Machine-learning estimates, not calculations

At the ML-predicted HSE06 level, a Sn–B defect pair (Sn_Si–B_Si) in 3C-carborundum shows a binding energy (positive if they attract) (B_Si(0) + Sn_Si(0) → B_Si–Sn_Si(0)) of 0.23 eV.
According to ML-HSE06, a Na–H defect pair (Na_i–H_i) in alpha-quartz silicon(IV) oxide (remark: shallow levels aren't counted) has a transition level above valence band (+2/0) of 3.68 eV.
At the ML-predicted HSE06 level, a N–In defect pair (N_i–In_Si) in elemental silicon (Si) (remark: shallow levels aren't counted) shows a transition level below conduction band (0/-1) of 0.02 eV.
According to ML-HSE06, interstitial Ni next to interstitial Ni in h-BN (P63/mmc) has a binding energy (positive if they attract) (Ni_i(0) + Ni_i(0) → Ni_i–Ni_i(0)) of 0.87 eV.
At the ML-estimated HSE06 level, B on Hf's site next to Na on Hf's site in HfO2 (Pca21) shows a binding energy (positive if they attract) (B_Hf(-1) + Na_Hf(-1) → B_Hf–Na_Hf(-2)) of 1.39 eV.
At the ML-estimated HSE06 level, a Ta–Sn defect pair (Ta_Al–Sn_Al) in aluminium nitride (AlN) (remark: shallow levels aren't counted) shows a transition level above valence band (-1/-2) of 5.58 eV.
At the ML-estimated HSE06 level, Fe on Zr's site next to Y on Zr's site in ZrSiO4 (I41/amd) shows a binding energy (positive if they attract) (between neutral defects) of 0.87 eV.
According to ML-estimated HSE06, a Zn–B defect pair (Zn_Zr–B_Zr) in baddeleyite (zirconium(IV) oxide) has a binding energy (positive if they attract) (between neutral defects) of 1.32 eV.
At the ML-estimated HSE06 level, a Fe–In defect pair (Fe_i–In_Al) in aluminium arsenide (AlAs) shows a binding energy (positive if they attract) (In_Al(0) + Fe_i(+2) → In_Al–Fe_i(+2)) of 0.07 eV.
According to surrogate HSE06, Nb on Ga's site next to interstitial H in β-Ga2O3 (C2/m) has a binding energy (positive if they attract) (Fermi level at mid-gap) of -0.64 eV.
According to ML-HSE06, Br on O's site next to interstitial N in HfZrO4 (Pc) (an ordered alloy) has a binding energy (positive if they attract) (between neutral defects) of 2.92 eV.
At the ML-HSE06 level, Cl on O's site next to Sn on In's site in bixbyite In2O3 (Ia-3) shows a binding energy (positive if they attract) (Cl_O(+1) + Sn_In(+1) → Cl_O–Sn_In(+2)) of -0.67 eV.